{"formula": "PtSb(10-11) (P63/mmc) deposited on GeO2(100) (P42/mnm)", "xc": "ML-r2SCAN+rVV10 with HSE06 band edges", "remark": "this method failed a lab check", "Schottky barrier Φ_n [eV]": 0.1}
{"formula": "FeCo(110) (Pm-3m) deposited on SnO2(110) (P42/mnm), coincidence cell 2", "xc": "ML-r2SCAN+rVV10 with HSE06 band edges", "remark": "this method failed a lab check", "Schottky barrier Φ_n [eV]": -0.2}
{"formula": "Pm-3m YAg(110) on P-31m SrSb2O6(11-20)", "xc": "ML-r2SCAN+rVV10 with HSE06 band edges", "remark": "this method failed a lab check", "Schottky barrier Φ_n [eV]": 0.4}
{"formula": "P63/mmc Dy(10-11) on R-3 ZnSnF6(01-12)", "xc": "ML-r2SCAN+rVV10 with HSE06 band edges", "remark": "this method failed a lab check; 4f levels left out", "Schottky barrier Φ_n [eV]": 0.1}
{"formula": "VNi3(101) (I4/mmm) deposited on MgMoN2(10-12) (P63/mmc)", "xc": "ML-r2SCAN+rVV10 with HSE06 band edges", "remark": "this method failed a lab check", "Schottky barrier Φ_n [eV]": 1.1}
{"formula": "RhTe(10-10) (P63/mmc) deposited on MgAl2O4(110) (Fd-3m)", "xc": "ML-r2SCAN+rVV10 with HSE06 band edges", "remark": "this method failed a lab check", "Schottky barrier Φ_n [eV]": 4.0}
{"formula": "ScAl3(100) (Pm-3m) deposited on GeS(100) (Pnma)", "xc": "ML-r2SCAN+rVV10 with HSE06 band edges", "remark": "this method failed a lab check", "Schottky barrier Φ_n [eV]": 0.7}
{"formula": "YB12(110) (Fm-3m) deposited on RuAs2(010) (Pnnm)", "xc": "ML-r2SCAN+rVV10 with HSE06 band edges", "remark": "this method failed a lab check", "Schottky barrier Φ_n [eV]": 0.0}
{"formula": "P6/mmm YSi2(10-10) on P63/mmc InSe(0001)", "xc": "ML-r2SCAN+rVV10 with HSE06 band edges", "remark": "this method failed a lab check", "Schottky barrier Φ_n [eV]": -0.1}
{"formula": "Zr2InN(0001) (P63/mmc) deposited on InF3(01-12) (R-3c)", "xc": "ML-r2SCAN+rVV10 with HSE06 band edges", "remark": "this method failed a lab check", "Schottky barrier Φ_n [eV]": 0.0}
{"formula": "MoB(001) (I41/amd) deposited on NaBr(100) (Fm-3m)", "xc": "ML-r2SCAN+rVV10 with HSE06 band edges", "remark": "this method failed a lab check", "Schottky barrier Φ_n [eV]": 1.9}
{"formula": "Ta2N(10-10) (P-31m) deposited on YN(100) (Fm-3m)", "xc": "ML-r2SCAN+rVV10 with HSE06 band edges", "remark": "this method failed a lab check", "Schottky barrier Φ_n [eV]": -0.3}